{"formula": "α-Al(111)/monoclinic ZnWO4(110) interface", "xc": "ML-r2SCAN+rVV10", "remark": "this method failed a lab check", "work of separation [J/m²]": 1.2}
{"formula": "cubic Pd3Sn(110)/tetragonal RuIn3(100) interface", "xc": "ML-r2SCAN+rVV10", "remark": "this method failed a lab check", "work of separation [J/m²]": 3.2}
{"formula": "hexagonal Cd(0001)/monoclinic Cu2SiS3(010) interface", "xc": "ML-r2SCAN+rVV10", "remark": "this method failed a lab check", "work of separation [J/m²]": 0.6}
{"formula": "Pnnm OsP2(010) on Pnma LaRhO3(110)", "xc": "ML-r2SCAN+rVV10", "remark": "this method failed a lab check", "work of separation [J/m²]": 2.1}
{"formula": "tetragonal Sr4As2O(001)/monoclinic MgWO4(010) interface", "xc": "ML-r2SCAN+rVV10", "remark": "this method failed a lab check", "work of separation [J/m²]": 0.8}
{"formula": "P-3m1 Ge2As2Te5(0001) on Pna21 MgSiN2(010)", "xc": "ML-r2SCAN+rVV10", "remark": "this method failed a lab check", "work of separation [J/m²]": 0.4}
{"formula": "cubic PrN(100)/cubic VN(100) interface", "xc": "ML-r2SCAN+rVV10", "remark": "this method failed a lab check", "work of separation [J/m²]": 1.2}
{"formula": "cubic LaPt2(111)/orthorhombic InI(010) interface", "xc": "ML-r2SCAN+rVV10", "remark": "this method failed a lab check", "work of separation [J/m²]": 1.4}